Approximate values from a learned model:

Calculations on the (100) surface of Y8N (space group Pnnm) with ML-DFT (r2SCAN) yield a surface formation energy of 1.0 J m⁻².

With ML-DFT (r2SCAN), we obtain for the (113) surface of Ca2BeO3 (space group Cmcm) a surface formation energy of 0.9 J m⁻².

With ML-DFT (r2SCAN), we obtain for the (010) surface of Ti2ScBC2 (space group Cmcm) a surface formation energy of 1.7 J m⁻².

Calculations on the (0 0 1) facet of Sr3Zn3Ge4O14 (space group P1) with ML-DFT (r2SCAN) yield a surface formation energy of 0.9 J m⁻².

With ML-DFT-PBEsol, we obtain for the (01-12) surface of PtGe64 (space group R-3m) a surface formation energy of 1.1 J m⁻².

With ML-DFT (r2SCAN), we obtain for the (1 0 1) facet of Sm2YAu3Sb4 (space group I-42d) a surface formation energy of 0.9 J m⁻².

With ML-DFT (r2SCAN), we obtain for the (110) surface of Hf3IrGe2C (space group Fd-3m) a surface formation energy of 1.9 J m⁻².

Calculations on the (0001) facet of BaRu2Pd (space group R-3m) with ML-DFT (r2SCAN) yield a surface formation energy of 0.6 J m⁻².

With ML-DFT (r2SCAN), we obtain for the (1 1 0) facet of Li2Rh3Pd2AgAl3 (space group Imm2) a surface formation energy of 1.7 J m⁻².

With ML-DFT (r2SCAN), we obtain for the (2 0 1) facet of HfTiCd4O8 (space group Pbam) a surface formation energy of 1.0 J m⁻².

With ML-DFT (r2SCAN), we obtain for the (11-22) facet of CaPtLuO6 (space group P312) a surface formation energy of 0.9 J m⁻².

Calculations on the (0001) facet of Cu2Zn3Ga (space group P-3m1) with ML-DFT (r2SCAN) yield a surface formation energy of 0.9 J m⁻².

With ML-DFT (r2SCAN), we obtain for the (11-20) facet of Mg10Al3Ag5Au6 (space group R-3m) a surface formation energy of 1.0 J m⁻².

With ML-DFT (r2SCAN), we obtain for the (0 3 1) facet of W23ReN48 (space group C222) a surface formation energy of 1.5 J m⁻².

With ML-DFT (r2SCAN), we obtain for the (0 1 0) facet of ordered Sn0.5Ge0.5P2 (space group P21/c) a surface formation energy of 0.3 J m⁻².

With ML-DFT (r2SCAN), we obtain for the (1 0 0) facet of CdFeS2 (space group P-4m2) a surface formation energy of 0.6 J m⁻².